Mg5 Pd6 Zr1 [Cmmm] by ML-r2SCAN -> plasma frequency 4.69 eV